Surrogate-model predictions for possibly hypothetical materials

ML-r2SCAN meta-GGA predicts that the (1 0 1) surface of SrZrTe$_{3}$ (Pnma, No. 62) has an ionization potential of 4.97 eV.

ML-r2SCAN meta-GGA predicts that Ra5Sb6O18 (C2/c) has a bulk modulus of 108 GPa.